Surrogate-model predictions

Formula, Symmetry, System, Theory, Remark, Result
4H-SiC, P63mc, S_C-Cr_i complex, ML-predicted HSE06, shallow levels aren't counted, transition level above valence band (+1/0) 2.63 eV
silicon, -, C_Si-P_Si pair, surrogate HSE06, shallow levels aren't counted, ε(+1/0) above the valence band maximum 0.66 eV
monoclinic HfO2, -, empty Hf lattice site and the Na interstitial on neighbouring sites, ML-estimated HSE06, shallow levels aren't counted, transition level above valence band (0/-1) 1.54 eV